Neural-network predictions for materials that may not exist (not calculations)

Task: estimate the ML-HSE06 hybrid DFT result for the (111) surface of HfSn6Se4S4 [P-1] (from the bulk band edges).
Answer: IP 5.04 eV

Task: estimate the ML-HSE06 hybrid DFT result for a (011̄2)-oriented CuSnF₆ surface [R3̄] (from the bulk band edges).
Answer: IP 10.35 eV

Q: What does ML-r2SCAN meta-GGA give for a (213̄4)-oriented NASICON-type MnTi₄(PO₄)₆ surface (from the bulk band edges)?
A: The IP is 8.70 eV.

Task: estimate the ML-r2SCAN meta-GGA result for the (012) surface of Ho(TeO3)F [P-1] (from the bulk band edges) (remark: 4f levels left out).
Answer: IP 6.91 eV

Q: What does ML-r2SCAN meta-GGA give for the (001) surface of Cs2SnGe [I-4c2] (from the bulk band edges)?
A: The IP is 2.20 eV.

Q: What does ML-r2SCAN meta-GGA give for the (331) surface of RaO [Fm-3m] (from the bulk band edges)?
A: The IP is 2.94 eV.

Task: estimate the ML-r²SCAN+rVV10 result for a (001)-oriented Nd₄N₂Te₃ surface [Pnma] (from the bulk band edges) (remark: 4f levels left out).
Answer: IP 4.67 eV

Task: estimate the ML-r2SCAN meta-GGA result for a (101̄4)-oriented BiAlCl₆ surface [R3̄] (from the bulk band edges).
Answer: IP 7.88 eV